Lu(10-10) (P63/mmc) on top of ZnGa2S4(100) (I-4)
functional: ML-r2SCAN+rVV10
remark: this method failed a lab check
separation work: 3.03 J m-2

tetragonal BaRhGeH [P4/nmm, No. 129]
functional: ML-r²SCAN
B0: 52 GPa

orthorhombic MgWTe4 [Pmn21, No. 31]
functional: ML-r2SCAN+D4
G: 15.8 GPa

Ge54As26W20 glass
functional: ML-r2SCAN+rVV10
remark: a learned potential made the glass
formation energy: 0.17 eV/atom

monoclinic HfSn2O6 [C2/m, No. 12]
functional: ML-r2SCAN+U, with HSE06's ε∞
static relative permittivity: 13.3

As60Te36Sn4 glass
functional: ML-r2SCAN+rVV10
remark: a learned potential made the glass
formation energy: 0.12 eV/atom

cubic ordered In0.25Al0.75Sb [P-43m, No. 215], point defect Sb_i
functional: ML-r2SCAN+rVV10 with HSE06 band edges
remark: further charges may be stable
acceptor level (0/-1) above Ev: 0.89 eV

Ag6ZnSe [C2/m]
functional: ML-r²SCAN
predicted band gap: 0.00 eV

trigonal SrPd2Ga5 [P3, No. 143]
functional: ML-r²SCAN
G: 34.6 GPa

TiNb2MoS10 [P21/m]
functional: ML-rev-vdW-DF2
predicted band gap: 0.00 eV

interface between CuAu(101) and Al2SiO5(101) (andalusite type)
functional: ML-r2SCAN+rVV10 with HSE06 band edges
barrier height ΦBn: 3.15 eV

S48Ge42Si10 glass
functional: an ML model of a learned potential
mass density ρm: 3.16 g cm⁻³

tetragonal ordered Mg0.5Cd0.5S [I-42d, No. 122], (101) surface
functional: ML-r2SCAN+rVV10
E_surf: 0.80 J m-2

cubic Y2Th2O7 [Fd-3m, No. 227], point defect F_O, defect formation energy minimized over growth conditions
functional: ML-r2SCAN with HSE06 band edges
remark: further charges may be stable
energy of defect formation with the Fermi level at the gap centre: -1.51 eV

(Y,Ta)Ox-inserted amorphous SiO2/HfO2 (inserted cations: 75% Y, 25% Ta)
functional: ML-r²SCAN
remark: a learned potential made the glass; this method failed a lab check; the HfO2 is largely crystalline
ΔVt: -0.284 V

K2Cu4Se3 [C2/m], K on Cu's site, in the growth that favours it most
functional: ML-r2SCAN with HSE06 band edges
remark: further charges may be stable
energy of defect formation with the Fermi level at the gap centre: 1.71 eV